These calculated values have been blurred a little, so none is exact.

According to approximate HSE, the metastable transition level above valence band (0/-1) for the Ga-Al pair (GaSn–AlSn) in cassiterite (stannic oxide) (remark: the host may rearrange around Al_Sn–Ga_Sn(0)) equals 0.64 eV.
The approximate r²SCAN value of the metastable transition level above valence band (-2/-3) for the O-As pair (O_i–As_Si) in alpha-quartz silicon dioxide (remark: the host may rearrange around As_Si–O_i(-3); As_Si–O_i(-3) may not be converged) is about 5.5 eV.
The approximate HSE number for the metastable transition level above valence band (+3/+2) of the S-Be pair (SO–BeGa) in beta-gallium(III) oxide (C2/m) is 2.0 eV.
The value we adopt for the approximate HSE metastable transition level above valence band (-2/-3) of Al on Hf's site next to Sr on Hf's site in HfZrO4 (Pc, an ordered alloy) is 1.84 eV.
[approximate HSE] The metastable transition level above valence band (+2/+1) for the Cu-C pair (Cu_i–C_O) in baddeleyite-type hafnia (remark: a level of C_O–Cu_i may be missing) is 3.01 eV.
What does approximate r²SCAN give for the metastable transition level above valence band (+1/0) of the Ge-C pair (GeZr–CO) in baddeleyite (zirconium dioxide)? 2.79 eV.
Turning to C on O's site next to Zr on Hf's site in HfO2 (Pca21), the approximate HSE metastable transition level above valence band (+3/+2) amounts to 3.38 eV.
Evaluating the metastable transition level above valence band (0/-1) for Cl on O's site next to Ta on Zr's site in monoclinic ZrO2 (P21/c) with approximate PBE0 gives 5.80 eV.
Turning to the Ga-F pair (GaSi–FC) in 4H-silicon carbide, the approximate r²SCAN metastable transition level above valence band (+1/0) amounts to about 1.4 eV.
When Zr vacancy in monoclinic ZrO2 (P21/c) (remark: v_Zr can rearrange into a lower defect) is treated with approximate r²SCAN, the metastable transition level above valence band (-2/-3) is about 1.1 eV.
For reference, the approximate r²SCAN metastable transition level above valence band (0/-1) for a Sn substitutional on Hf (SnHf) in baddeleyite-type hafnia is 3.78 eV.
For C on N's site next to interstitial H in wurtzite AlN (P63mc) (remark: C_N–H_i(+4) may not be converged), approximate r²SCAN gives the metastable transition level above valence band (+4/+3) as about -0.48 eV.
Note that the approximate HSE metastable transition level above valence band (+1/0) for Nb on Hf's site next to a vacancy of Hf in monoclinic HfO2 (P21/c) (remark: the host may rearrange around Nb_Hf–v_Hf(+1); the host may rearrange around Nb_Hf–v_Hf(0); Nb_Hf–v_Hf can rearrange into a lower defect) is 1.50 eV.
In the case of the Ta-C pair (TaHf–CO) in m-hafnia, the metastable transition level above valence band (+2/+1) from approximate r²SCAN is 1.78 eV.
